Learned estimates of DFT results for materials that may not exist

According to ML-r²SCAN+rVV10 shifted to the HSE06 gap, K3Ce2YGe6 (space group P21, no. 4) has a direct-transition absorption onset at α = 10 × 10⁴ cm⁻¹ of 1.66 eV.
At the ML-r²SCAN shifted to the HSE06 gap level, Rb2Cd3O4 (space group C2/c, no. 15) shows a direct-transition absorption onset at α = 10 × 10⁴ cm⁻¹ of 2.95 eV.